According to ML-r2SCAN+rVV10 with HSE06 band edges, P-3m1 MgO2H2(0001) on P42/m La2Pd2O5(100), fit 2 has a valence band step from the substrate to the film of -1.77 eV.
At the ML-r2SCAN0 level, HoGeF7 [No. 4] (remark: without LO-TO splitting) shows a maximum zone-center phonon frequency (no LO-TO splitting) of 715 1/cm.